formula & symmetry & case & functional & remark & E(0/−) - E_VBM [eV] \\
\hline
Y2Si2O7 & P21/m & Mg on Y's site & ML-DD-RSH-CAM & further charges may be stable & 2.50 \\
tetragonal Sm2AmBr3O3 & P4/nmm, no. 129 & antisite O on the Br sublattice (O(Br)) & ML-r2SCAN+rVV10 with HSE06 band edges & further charges may be stable; 4f levels left out & 1.27 \\
majindeite (Mg2Mo3O8) & - & H interstitial (H(i)) & ML-HSE06 & further charges may be stable & 2.73 \\
orthorhombic Ba4AgAuO6 & Cmcm, no. 63 & C-on-O substitution (C(O)) & ML-HSE06 & further charges may be stable & 2.01 \\
orthorhombic MgSn2O5 & Cmcm, no. 63 & Al-on-Sn substitution (Al(Sn)) & ML-r2SCAN with HSE06 band edges & further charges may be stable & 1.59 \\
rhombohedral ScSbSe3 & R3m, no. 160 & Sb vacancy defect (Vac(Sb)) & ML-HSE06 & further charges may be stable & 0.00 \\
orthorhombic Al4CO4 & Cmc21, no. 36 & N-on-O substitution (N(O)) & ML-r2SCAN with HSE06 band edges & further charges may be stable & 2.36 \\
AlNbO4 & C2/m & Mg on Al's site & ML-r2SCAN with HSE06 band edges & further charges may be stable & 1.10 \\
tetragonal Be2TeS & I-42d, no. 122 & Al-on-Be substitution (Al(Be)) & ML-r2SCAN with HSE06 band edges & further charges may be stable & 2.88 \\
tetragonal Be5Te3Se2 & I-4m2, no. 119 & Ru-on-Be substitution (Ru(Be)) & ML-r2SCAN with HSE06 band edges & further charges may be stable & 1.68 \\
PbCl2-type CaF2 & - & Na-on-Ca substitution (Na(Ca)) & ML-r2SCAN with HSE06 band edges & further charges may be stable & 2.33 \\
CuCdAlTe3 & Cm & Al vacancy & ML-r2SCAN+rVV10 with HSE06 band edges & further charges may be stable & 0.05 \\
Mg5CdO6 & C2/m & Li on Cd's site & ML-DD-RSH-CAM & further charges may be stable & 1.34 \\
Mg4CdS5 & I-4m2 & Cu on Mg's site & ML-HSE06 & further charges may be stable & 1.64 \\
monoclinic YTaS4 & P2/c, no. 13 & antisite Ta on the Y sublattice (Ta(Y)) & ML-HSE06 & further charges may be stable & 2.05 \\
orthorhombic NaNb3O8 & Cmcm, no. 63 & S-on-O substitution (S(O)) & ML-HSE06 & further charges may be stable & 3.95 \\